formula  symmetry  case  functional  remark  result
triclinic O12H12N2Te2  P-1, #2  -  ML-r²SCAN+rVV10  -  electron effective mass 2.01 m0
orthorhombic LiBaBiS3  Pnma, #62  -  ML-DFT (r2SCAN)  -  shear modulus μ 24.7 GPa
ScNi2 on AlAs(001)  -  -  ML-DFT (r2SCAN)  -  specific interfacial energy 0.42 J/m²
tetragonal MgBeSi2P4  I-4, #82  Ge_P center  an ML model of the study of a defect (r²SCAN, against HSE06's band edges)  further charges may be stable  energy of formation of the defect with the Fermi energy at the gap centre, in the growth limit that favours it 1.42 eV